Y3Ni2Ge4 in P2/m, No. 10, (101) surface by ML-r²SCAN -> work function Φ 3.5 eV
VSiPC in C2221, No. 20, (110) surface by ML-GGA-PBEsol -> work function Φ 4.8 eV